Calculated results with some random noise added

{"compound": "HfZrO4", "space_group": "Pc", "system": "nearest-neighbor pair of an O atom at an interstitial site and substitutional Si on the Hf sublattice, an ordered alloy", "method": "approximate HSE06", "remark": "some electrons of Si_Hf–O_i(-4) may be the host's own; Si_Hf–O_i(-4) may not be converged", "-2/-4 thermodynamic level (from VBM) [eV]": 4.86}
{"compound": "monoclinic ZrO2", "system": "substitutional N on the O sublattice next to a vacancy on the O site", "method": "approximate HSE06", "transition level above valence band (+4/+1) [eV]": 1.65}
{"compound": "monoclinic HfO2", "system": "W occupying one Hf site in the first coordination shell of an interstitial H atom", "method": "approximate HSE06", "ε(+3/+2) above the valence band maximum [eV]": 2.54}
{"compound": "zinc-blende GaAs", "space_group": "F-43m", "system": "1NN complex of a vacancy on the Ga sublattice with a single S atom replacing As", "method": "approximate HSE06", "(0/-1) level measured from the valence band maximum [eV]": 0.41}